Learned estimates of DFT results for known or invented materials

When CuDyOTe (P-1) is calculated with ML-HSE06, the birefringence is 0.211. We ran ML-r²SCAN+U and HSE06 on FeSrSi2O6 (C2/c) and found that its birefringence is 0.033. We ran ML-r2SCAN on BiRhF6 (P63) and found that its birefringence is 0.054. When IrK2O4 (C2/m) is calculated with ML-r2SCAN, the birefringence is 0.474. When LiTbTe2 (R-3m) is calculated with ML-r²SCAN and r²SCAN+rVV10, the birefringence is 0.277. We ran ML-HSEsol, of the electrons alone, at long wavelengths on CaSrO2 (P1) and found that its birefringence is 0.010. We ran ML-r²SCANh, of the electrons alone, at long wavelengths on terbium(III) oxide (Tb2O3) (Ia-3) and found that its birefringence is 0.000. We ran ML-HSE06 on AlYMg2P6 (P1) and found that its birefringence is 0.148. We ran ML-r²SCAN and r²SCAN+rVV10 on Si2OTeF4 (Cmcm) and found that its birefringence is 0.321. We ran ML-r2SCAN on NbPmSr2O6 (P1) and found that its birefringence is 0.025. We ran ML-r²SCAN, of the electrons alone, at long wavelengths on CdTi6Se3O10 (Cc) and found that its birefringence is 0.461. When SmOsO4 (P-1) is calculated with ML-HSE06, the birefringence is 0.345. When BeHgZn2Se4 (I-42m) is calculated with ML-HSE06, the birefringence is 0.043. When Sn2TiO4 (P4_2/mbc) is calculated with ML-HSE06, the birefringence is 0.091. When rubidium pentafluoroaluminate (Rb2AlF5) (P4/mmm) is calculated with ML-r²SCAN, of the electrons alone, at long wavelengths, the birefringence is 0.007. We ran ML-r2SCAN on AlPtSbO6 (P4_2nm) and found that its birefringence is 0.202. When Zn2MgO3 (Cmc2_1) is calculated with ML-r2SCAN, the birefringence is 0.014. When SnInLiO4 (P2_1) is calculated with ML-HSE06, on the structure from r²SCAN+U, of the electrons alone, at long wavelengths, the birefringence is 0.049. We ran ML-HSE06 on GaLaLi2S2O2 (P-1) and found that its birefringence is 0.128. We ran ML-r²SCANh, of the electrons alone, at long wavelengths on UAg2K2S4 (C2) and found that its birefringence is 0.371. When NbLi4Sb3O12 (R3) is calculated with ML-r²SCANh, of the electrons alone, at long wavelengths, the birefringence is 0.015. When TiSn(BO3)2 (P41212) is calculated with ML-r²SCAN, of the electrons alone, at long wavelengths, the birefringence is 0.055. We ran ML-PBE0, of the electrons alone, at long wavelengths on Ba2Na2TaAgO6 (P-1) and found that its birefringence is 0.051. When Ga3LaO6 (R3m) is calculated with ML-r²SCAN, of the electrons alone, at long wavelengths, the birefringence is 0.029.